{"formula": "K14Cu30Au15", "sg": "P4/mmm", "xc": "ML-DFT-r2SCAN", "spin polarization of the current [%]": 10}
{"formula": "HfRh2Cu4", "sg": "I4/mmm", "xc": "ML-DFT-r2SCAN", "spin polarization of the current [%]": 4}
{"formula": "Fe3As", "sg": "Pm-3m", "xc": "ML-DFT-r2SCAN", "spin polarization of the current [%]": 46}
{"formula": "La6Sc2Co6Bi3", "sg": "I4/mmm", "xc": "ML-DFT-r2SCAN", "spin polarization of the current [%]": 22}
{"formula": "Ge2Co3Pt3", "sg": "Pmmm", "xc": "ML-DFT-r2SCAN", "spin polarization of the current [%]": 32}
{"formula": "Sc2MnC2", "sg": "C2/m", "xc": "ML-DFT-r2SCAN", "spin polarization of the current [%]": 6}
{"formula": "Co2Ni2Pd3Pt3Rh", "sg": "Pc", "xc": "ML-DFT-r2SCAN", "spin polarization of the current [%]": 39}
{"formula": "FePd14In", "sg": "P4/mmm", "xc": "ML-DFT-r2SCAN", "spin polarization of the current [%]": 28}
{"formula": "Cu6Zn8Si", "sg": "R-3", "xc": "ML-DFT-r2SCAN", "spin polarization of the current [%]": 25}
{"formula": "Co3PdAs4", "sg": "Pm", "xc": "ML-DFT-r2SCAN", "spin polarization of the current [%]": 27}
{"formula": "Ni6Ge2P", "sg": "P-62m", "xc": "ML-DFT-r2SCAN", "spin polarization of the current [%]": 27}
{"formula": "MgCu2Ag", "sg": "P3", "xc": "ML-DFT-r2SCAN", "spin polarization of the current [%]": 25}
{"formula": "AlFe9Si4", "sg": "I4/mcm", "xc": "ML-DFT-r2SCAN", "spin polarization of the current [%]": 59}
{"formula": "Ca2Mo2C3", "sg": "C2/m", "xc": "ML-DFT-r2SCAN", "spin polarization of the current [%]": 5}
{"formula": "La2RhNi3Bi4", "sg": "P-4m2", "xc": "ML-DFT-r2SCAN", "spin polarization of the current [%]": 16}
{"formula": "Np2Tc2C3S3", "sg": "I-4", "xc": "ML-DFT-r2SCAN", "spin polarization of the current [%]": 40}
{"formula": "Y12Sc4AlNi3", "sg": "P4/mmm", "xc": "ML-DFT-r2SCAN", "spin polarization of the current [%]": -4}
{"formula": "La3ZnFe2O9", "sg": "P-3m1", "xc": "ML-r2SCAN+U", "spin polarization of the current [%]": 100}
{"formula": "Co5SiB2", "sg": "I4/mcm", "xc": "ML-DFT-r2SCAN", "spin polarization of the current [%]": 56}
{"formula": "TaV7Te14Se", "sg": "R-3m", "xc": "ML-r2SCAN+rVV10", "spin polarization of the current [%]": -21}
{"formula": "Np2SbN2", "sg": "I4/mmm", "xc": "ML-DFT-r2SCAN", "spin polarization of the current [%]": 90}
{"formula": "Cu2MnGaTe4", "sg": "I-42m", "xc": "ML-r2SCAN+rVV10", "spin polarization of the current [%]": 93}
{"formula": "Eu6Er2Fe5Co15B16", "sg": "P4mm", "xc": "ML-DFT-r2SCAN", "remark": "4f moments left out", "spin polarization of the current [%]": -9}
{"formula": "Zr3CrNi2", "sg": "P4/mmm", "xc": "ML-DFT-r2SCAN", "spin polarization of the current [%]": -1}
{"formula": "Yb4Re3Po3Se2O15", "sg": "P42/nnm", "xc": "ML-DFT-r2SCAN", "spin polarization of the current [%]": 1}
{"formula": "NiIr4CoGa2", "sg": "P4/mmm", "xc": "ML-DFT-r2SCAN", "spin polarization of the current [%]": 66}
{"formula": "Sr2Sc2Si4Os5", "sg": "R-3", "xc": "ML-DFT-r2SCAN", "spin polarization of the current [%]": 7}
{"formula": "Sm2VO6", "sg": "Fm-3m", "xc": "ML-DFT-r2SCAN", "remark": "4f moments left out", "spin polarization of the current [%]": -100}
{"formula": "YMn3B2", "sg": "P6/mmm", "xc": "ML-DFT-r2SCAN", "spin polarization of the current [%]": 37}
{"formula": "Ca2NiIr3Ge4", "sg": "P-4m2", "xc": "ML-DFT-r2SCAN", "spin polarization of the current [%]": 7}
{"formula": "LiCaMg3Zr12Ni9Ir10", "sg": "P4/mmm", "xc": "ML-DFT-r2SCAN", "spin polarization of the current [%]": 11}
{"formula": "Ca2Gd15Co6Sb3P2", "sg": "P1", "xc": "ML-DFT-r2SCAN", "spin polarization of the current [%]": 32}